Estimates for ideal, clean interfaces

La(0001) [P63/mmc] on an In2Si2O7(110) [C2/m] substrate
functional: estimated r2SCAN+rVV10
remark: this method failed a lab check: work of separation
work of separation: 2.83 J/m²

Rb2SnCl6(100) [Fm-3m] on a Si2N2O(110) [Cmc21] substrate
functional: estimated r2SCAN+rVV10
work of separation: 0.65 J/m²

I4/mmm Gd2BiO2(101) on Pm-3m CoAl(110)
functional: estimated r2SCAN+rVV10
work of separation: 1.52 J/m²

MoO2(100) [P21/c] on a SrSn(010) [Cmcm] substrate
functional: estimated r2SCAN+rVV10
work of separation: 1.34 J/m²